Properties predicted by machine learning for possibly hypothetical materials

With ML-r²SCAN+rVV10, we obtain for BL SbTeO4(OH) (remark: this method failed a lab check) a separation energy per unit area of 0.429 J/m^2.

With ML-r2SCAN meta-GGA, we obtain for Nb2ZnNi2Au5 (space group R3m) a predicted bandgap of 0.00 eV.

Calculations on melt-quenched amorphous (SiO2)0.722(Y2O3)0.183(TiO2)0.095 with ML-r2SCAN meta-GGA (remark: a learned potential made the glass) yield a predicted electronic gap counting tail states of 3.51 eV.

Calculations on the (001) surface of K2CdSeS (space group P21/m) (from the bulk band edges) with ML-HSE06 hybrid DFT yield an ionisation energy of 4.18 eV.